| formula | functional | remark | estimated Tauc gap [eV] |
|---|---|---|---|
| amorphous Ni70Y30 oxide | ML-r2SCAN with HSE06's shift | a learned potential made the glass; this method failed a lab check | 4.05 |